{"compound": "orthorhombic Ta12Ir8Pd3Rh", "space_group": "No. 17", "method": "ML-DFT-r2SCAN", "resistivity at 300 K [μΩ cm]": 43}
{"compound": "Ni2GeSbP2", "space_group": "P63mc", "method": "ML-DFT-r2SCAN", "formation energy [eV/atom]": -0.2}
{"compound": "amorphous Al2O3-Li2O-B2O3-TeO2 (20.4 mol% Li2O, 7.8 mol% B2O3 and 5.8 mol% TeO2, balance Al2O3)", "method": "ML-r2SCAN+rVV10", "remark": "a learned potential made the glass", "Young's modulus [GPa]": 120}
{"compound": "single-layer PdS2/Ga (010) interface", "method": "ML-r2SCAN+rVV10", "unrelaxed work of separation [J/m²]": 1.3}
{"compound": "ScH2 on GaN(0001)", "method": "ML-DFT-r2SCAN", "interface energy [J/m²]": 0.1}
{"compound": "amorphous SiO2-GeO2-K2O (38.7 mol% GeO2 and 7.5 mol% K2O, balance SiO2)", "method": "ML-r2SCAN with HSE06's shift", "remark": "a learned potential made the glass; this method failed a lab check", "predicted Tauc gap [eV]": 5.4}
{"compound": "hexagonal NdZn2SnRh", "space_group": "No. 194", "system": "neutral vacancy on the Zn sublattice, in the zinc-rich limit", "method": "ML-DFT-r2SCAN", "formation energy [eV]": 1.0}
{"compound": "monoclinic Na14Ca5Mg7Si7BN23", "space_group": "No. 4", "method": "ML-DFT-HSE06", "predicted band gap [eV]": 3.2}
{"compound": "β-Al0.75In0.5Ga0.75O3/β-Al1.5Ga0.5O3 on β-Ga2O3(001)", "method": "an ML model of a dielectric-dependent hybrid+SOC", "remark": "this method failed a lab check", "electron barrier from the first layer into the second [eV]": 1.2}
{"compound": "tetragonal Sr2Mn3InSc4", "space_group": "No. 115", "method": "ML-DFT-r2SCAN", "predicted band gap [eV]": 0.0}
{"compound": "YNi3Yb2", "space_group": "Imma", "method": "ML-DFT-r2SCAN", "predicted band gap [eV]": 0.0}
{"compound": "rhombohedral Ti5Al2C3 (0001)/trigonal Te (10-10)", "method": "ML-r2SCAN+rVV10", "remark": "this method failed a lab check", "work of separation [J/m²]": 3.5}
{"compound": "Zn deposited on H-terminated diamond (001)", "method": "ML-r2SCAN with HSE06 band edges", "remark": "this method failed a lab check", "electron barrier [eV]": 4.9}
{"compound": "rhombohedral Ba3As2O8 (0001)/tetragonal SnO (001)", "method": "ML-r2SCAN+rVV10 with HSE06 band edges", "valence offset (film less substrate) [eV]": -1.6}
{"compound": "ZnSc2Se4", "space_group": "Cm", "method": "ML-DFT-HSE06", "predicted band gap [eV]": 1.4}
{"compound": "tetragonal YbHf2Si2", "space_group": "No. 139", "method": "ML-PBEsol+SOC", "resistivity at 300 K [μΩ cm]": 40}